{"formula": "Sn4H3Cl4O4K", "sg": "P-1", "xc": "ML-r2SCAN and r2SCAN+rVV10", "electronic dielectric constant": 3.80}
{"formula": "RaBiPtO4", "sg": "P-1", "xc": "ML-r2SCAN", "electronic part of the relative permittivity at the r²SCAN level": 5.97}
{"formula": "Sr2LaGaPoSe8", "sg": "Cmc21", "xc": "ML-HSE06", "electronic dielectric constant": 8.1}
{"formula": "SrNiOSe", "sg": "P21/c", "xc": "ML-HSE06", "electronic dielectric constant": 5.22}
{"formula": "Ba3B10O17Br2", "sg": "C2/c", "xc": "ML-HSE06", "electronic dielectric constant": 2.78}
{"formula": "MgGa4O7", "sg": "C2/c", "xc": "ML-r2SCAN", "electronic dielectric constant": 3.21}
{"formula": "NiPtF6", "sg": "R-3", "xc": "ML-r2SCAN+U and PBEsol+U", "electronic dielectric constant": 3.25}
{"formula": "TiP2O6", "sg": "Fdd2", "xc": "ML-r2SCAN", "electronic dielectric constant": 3.08}
{"formula": "Sc2Mn2O3Se2", "sg": "I4/mmm", "xc": "ML-r2SCAN and PBEsol+U", "electronic dielectric constant": 7.80}
{"formula": "Ca2CrNbS6", "sg": "C2/m", "xc": "ML-r2SCAN and HSE06", "electronic dielectric constant": 9.6}
{"formula": "Ga4I2O13", "sg": "C2/c", "xc": "ML-HSE06, on the structure from r2SCANh", "ε∞ (HSE06)": 3.74}
{"formula": "ZnGaAlS4", "sg": "I-4", "xc": "ML-HSE06", "electronic dielectric constant": 4.91}
{"formula": "Sr7Li28CoAs16", "sg": "P-1", "xc": "ML-r2SCAN", "electronic part of the relative permittivity at the r²SCAN level": 8.6}
{"formula": "BaScBS4", "sg": "P-1", "xc": "ML-r2SCAN and r2SCAN+rVV10", "electronic dielectric constant": 5.42}
{"formula": "ordered Ca2.5Sr0.5EuBr8", "sg": "Cm", "xc": "ML-HSEsol", "electronic dielectric constant": 2.94}
{"formula": "Pb2V2TeO9", "sg": "P-1", "xc": "ML-HSE06", "electronic dielectric constant": 4.60}
{"formula": "RaSmCdPSe2", "sg": "Pnma", "xc": "ML-r2SCAN", "electronic part of the relative permittivity at the r²SCAN level": 7.35}
{"formula": "SrCa2F6", "sg": "I4/mmm", "xc": "ML-HSE06", "electronic dielectric constant": 2.12}
{"formula": "SrB2Se4", "sg": "Cccm", "xc": "ML-r2SCAN", "electronic part of the relative permittivity at the r²SCAN level": 5.63}
{"formula": "Li2GaBS4", "sg": "I-4", "xc": "ML-HSE06", "electronic dielectric constant": 4.64}
{"formula": "K2ReH9", "sg": "P-62m", "xc": "ML-r2SCAN", "electronic dielectric constant": 2.67}
{"formula": "Rb4PH", "sg": "C2/c", "xc": "ML-r2SCAN", "electronic part of the relative permittivity at the r²SCAN level": 4.70}
{"formula": "La2Cu2O5", "sg": "P42/m", "xc": "ML-r2SCAN", "electronic part of the relative permittivity at the r²SCAN level": 5.95}
{"formula": "Rb2Ca2Be3F12", "sg": "P213", "xc": "ML-r2SCAN", "electronic part of the relative permittivity at the r²SCAN level": 1.93}
{"formula": "Sr2HfSnSi2O10", "sg": "Pna21", "xc": "ML-HSE06", "electronic dielectric constant": 3.07}
{"formula": "SiP2Se4", "sg": "P42/m", "xc": "ML-r2SCAN", "electronic part of the relative permittivity at the r²SCAN level": 5.31}
{"formula": "AgZn2BS4", "sg": "Cmmm", "xc": "ML-r2SCAN", "electronic dielectric constant": 6.12}
{"formula": "CaAlGeF", "sg": "P-4", "xc": "ML-r2SCAN", "electronic part of the relative permittivity at the r²SCAN level": 10.0}
{"formula": "SrNb2O6", "sg": "P42/mnm", "xc": "ML-HSE06, on the structure from r2SCAN+U", "electronic dielectric constant": 4.78}
{"formula": "LaBiO4", "sg": "P21/c", "xc": "ML-r2SCANh", "electronic dielectric constant": 4.73}
{"formula": "Ti2RuCu2Sn2", "sg": "I-42d", "xc": "ML-r2SCAN", "electronic part of the relative permittivity at the r²SCAN level": 27.3}
{"formula": "Ca2Ge", "sg": "Pnma", "xc": "ML-r2SCAN", "electronic dielectric constant": 12.9}